Machine-learning estimates, not calculations

* tetragonal CoPt(100)/1T'-MoTe2(001) interface: ML-estimated r2SCAN+rVV10 work of separation per unit area 1.48 J/m2
* tetragonal BaTiO3(110)/orthorhombic Ta3N5(110) interface: ML-estimated r2SCAN+rVV10 work of separation per unit area 1.56 J/m2